Neural-network predictions for real and hypothetical materials (not simulated directly)

According to ML-r²SCAN, tetragonal LaGe3Cu2 (P4/mmm, no. 123) has a plasma energy of 4.60 eV.
At the ML-HSE06 + spin-orbit coupling level, an In0.5625Ga0.4375As0.0625Sb0.9375/AlxGa1−xSb (x = 0.125) heterostructure on In0.125Al0.875Sb(001) (remark: this method failed a lab check) shows a conduction-band edge of the second layer above that of the first layer of 0.23 eV.
At the ML-r²SCAN level, a neutral Ca vacancy (VCa) in hexagonal Ga2Pt3Ca (P6/mmm, no. 191) (at the Ca-rich extreme) shows a formation enthalpy of 3.32 eV.
At the ML-r2SCAN, quasi-harmonic to first order level, Sm3Mg4Ga4 (Immm) shows a mean linear thermal expansion coefficient at 300 K from r2SCAN of 14.4 ppm/°C.
According to ML-r²SCAN, monoclinic Ba4TeSb3 (P21, no. 4) has an E_f of -1.43 eV per atom.
According to ML-r2SCAN+rVV10, orthorhombic ZrCaNaN3 (Pbam, no. 55) has a predicted band gap E_g of 1.27 eV.
At the ML-r2SCAN+rVV10 level, β-Co(110) on a cubic carbon(110) substrate (remark: this method failed a lab check) shows a work of separation of 4.73 J m⁻².
At the ML-r²SCAN level, the (10-17) face of rhombohedral CdBiO3 (R-3c, no. 167) shows an E_surf of 0.49 J m⁻².